Predictions of a model fitted to DFT for possibly hypothetical materials.

In0.5625Al0.4375As0.75Sb0.25/GaSb interface on In0.5625Al0.4375P(001) by ML-HSE06 + SOC (remark: this method failed a lab check) => valence-band offset (first layer minus the second layer) -0.75 eV
AlAs0.625Sb0.375/GaAs0.625Sb0.375 on InP(001) by ML-HSE06 + SOC (remark: this method failed a lab check) => valence-band offset (first layer minus the second layer) -0.48 eV
GaSb/Al0.5Ga0.5As0.375Sb0.625 on InP(001) by ML-HSE06 + SOC (remark: this method failed a lab check) => valence-band offset (first layer minus the second layer) 0.56 eV
ZnCdSe (18.75% Zn)/InP interface on In0.6875Al0.3125P(110) by ML-HSE06 + SOC (remark: this method failed a lab check) => valence-band offset (first layer minus the second layer) -0.30 eV
Al0.4375Ga0.5625As/AlAs0.1875P0.8125 on GaAs(001) by ML-HSE06 + SOC (remark: this method failed a lab check) => valence-band offset (first layer minus the second layer) 0.59 eV
In0.1875Al0.0625Ga0.75As/Cd0.4375Mg0.5625S0.8125Se0.1875 interface on GaAs(001) by ML-HSE06 + SOC (remark: this method failed a lab check) => valence-band offset (first layer minus the second layer) 1.80 eV
In0.1875Ga0.8125As0.0625Sb0.9375/CdSeTe (50% Te) interface on GaAs0.875Sb0.125(001) by ML-HSE06 + SOC (remark: this method failed a lab check) => valence-band offset (first layer minus the second layer) 1.02 eV
Zn0.125Cd0.875S0.5Te0.5/Hg0.25Zn0.625Cd0.125S0.5Te0.5 interface on GaAs(001) by ML-HSE06 + SOC (remark: this method failed a lab check) => valence-band offset (first layer minus the second layer) -0.01 eV
Al0.875Ga0.125Sb/In0.6875Al0.3125P on InP(001) by ML-HSE06 + SOC (remark: this method failed a lab check) => valence-band offset (first layer minus the second layer) 1.01 eV
InP/InGaP (68.75% In) interface on GaAs(001) by ML-HSE06 + SOC (remark: this method failed a lab check) => valence-band offset (first layer minus the second layer) 0.10 eV
InPSb (31.25% Sb)/In0.75Al0.25As0.75P0.25 interface on InAs0.5P0.5(001) by ML-HSE06 + SOC (remark: this method failed a lab check) => valence-band offset (first layer minus the second layer) 0.41 eV
InAlP (81.25% In)/Cd0.625Mg0.375S0.6875Se0.25Te0.0625 interface on InP(001) by ML-HSE06 + SOC (remark: this method failed a lab check) => valence-band offset (first layer minus the second layer) 0.68 eV
AlGaSb (87.5% Al)/AlAsSb (81.25% Sb) interface on InP(001) by ML-HSE06 + SOC (remark: this method failed a lab check) => valence-band offset (first layer minus the second layer) 0.23 eV
In0.1875Ga0.8125As0.25P0.5625Sb0.1875/CdMgS (6.25% Cd) interface on GaAs(001) by ML-HSE06 + SOC (remark: this method failed a lab check) => valence-band offset (first layer minus the second layer) 2.45 eV
Al0.125Ga0.875As0.625P0.375/In0.4375Al0.5625As0.5P0.5 interface on GaAs(110) by ML-HSE06 + SOC (remark: this method failed a lab check) => valence-band offset (first layer minus the second layer) 0.22 eV
InAs0.0625P0.9375/Al0.125Ga0.875As0.625Sb0.375 on InP(001) by ML-HSE06 + SOC (remark: this method failed a lab check) => valence-band offset (first layer minus the second layer) -0.69 eV
AlAs0.3125Sb0.6875/Al0.625Ga0.375As0.9375Sb0.0625 on GaAs(001) by ML-HSE06 + SOC (remark: this method failed a lab check) => valence-band offset (first layer minus the second layer) 0.68 eV
GaSb/Al0.25Ga0.75As0.0625Sb0.9375 on InP(110) by ML-HSE06 + SOC (remark: this method failed a lab check) => valence-band offset (first layer minus the second layer) 0.16 eV
SiGe (3.125% Ge)/Ge interface on Si(110) by ML-HSE06 + SOC (remark: this method failed a lab check) => valence-band offset (first layer minus the second layer) -1.05 eV
AlGaP (25% Al)/GaP interface on Al0.5625Ga0.4375P(001) by ML-HSE06 + SOC (remark: this method failed a lab check) => valence-band offset (first layer minus the second layer) -0.16 eV
Al0.3125Ga0.6875As0.75Sb0.25/InAs on InP(001) by ML-HSE06 + SOC (remark: this method failed a lab check) => valence-band offset (first layer minus the second layer) 0.02 eV
Al0.6875Ga0.3125As0.875Sb0.125/In0.0625Al0.9375As on AlAs0.375Sb0.625(001) by ML-HSE06 + SOC (remark: this method failed a lab check) => valence-band offset (first layer minus the second layer) 0.26 eV
Zn0.3125Cd0.5Mg0.1875Se/InP on InP(110) by ML-HSE06 + SOC (remark: this method failed a lab check) => valence-band offset (first layer minus the second layer) -0.55 eV
ZnMgSe (75% Zn)/Zn0.6875Mg0.3125S0.8125Te0.1875 interface on ZnS(001) by ML-HSE06 + SOC (remark: this method failed a lab check) => valence-band offset (first layer minus the second layer) -0.02 eV